Calculated results with some random noise added

1. SiC (F-43m), B migration by the interstitial mechanism, 3C, charge +3: approximate r2SCAN migration barrier (in all three dimensions) 2.8 eV
2. zinc-blende GaP (F-43m), Ga monovacancy immediately neighbouring the Zn-on-Ga substitution: approximate HSE06 (remark: Zn_Ga–v_Ga can rearrange into a lower defect; v_Ga can rearrange into a lower defect) defect-pair binding energy for Zn_Ga(-1) + v_Ga(-2) → Zn_Ga–v_Ga(-3) -0.13 eV
3. silicon, complex of Ge at a Si site and an extra, interstitial Ni atom: approximate HSE06 (remark: Ge_Si–Ni_i(0) is lower with its parts further apart) energy lowering upon pairing, Ge_Si(0) + Ni_i(0) → Ge_Si–Ni_i(0) -0.28 eV
4. α-Al2O3, Zn on Al's site next to a vacancy of O: approximate HSE06 (remark: at or just beyond a band edge in HSE06) -1/-2 level, VBM-referenced 8.25 eV
5. wurtzite ZnO, nearest-neighbour pair of the Si-on-Zn substitution and one Na atom in place of a host Zn atom: approximate HSE06 (remark: a level of Na_Zn may be missing) binding energy with the Fermi level at the conduction band's bottom 0.88 eV
6. alpha-GaN, As_N-B_Ga complex: approximate HSE06 (+2/+1) level measured from the valence band maximum 0.46 eV
7. HfO2, Ta substituting Hf and migrating via a Hf vacancy, q = -3, polar orthorhombic: approximate r2SCAN migration energy (along [0 0 1]) 2.69 eV
8. diamond-cubic Ge (Fd-3m), nearest-neighbor pair of phosphorus substituting for germanium and carbon substituting for germanium: approximate HSE06 energy released by the reaction C_Ge(0) + P_Ge(+1) + 2 e⁻ → C_Ge–P_Ge(-1) 0.14 eV
9. α-quartz SiO2, Ga replacing a Si atom next to interstitial Na: approximate HSE06 (remark: the host may rearrange around Ga_Si–Na_i(-2); Ga_Si–Na_i(-2) may not be converged; some electrons of Ga_Si–Na_i(-2) may be the host's own) location of ε(0/-2) above the valence band edge 6.93 eV
10. zinc-blende GaAs (F-43m), complex of substitutional silicon on the gallium sublattice and silicon at a gallium site: approximate HSE06 binding energy of the complex formed via Si_Ga(+1) + Si_Ga(+1) → Si_Ga–Si_Ga(+2) -0.2 eV
11. InGaZnO4 (P2/m), migration of interstitial Sn, ordered crystalline, charge +2: approximate r2SCAN (remark: r2SCAN's barrier changed by -0.48 eV from the smaller supercell to the larger, so it may not be converged in the cell's size; In r2SCAN a form with the displaced host atom further from the guest, or the host further rearranged, lies up to 0.3 eV below the lowest compact form) migration barrier (along [0 1 0]) 1.8 eV
12. β-Si3N4, Si_N-O_i complex: approximate HSE06 (remark: Si_N–O_i can rearrange into a lower defect) energy of the -1/-3 transition below the conduction band bottom 1.29 eV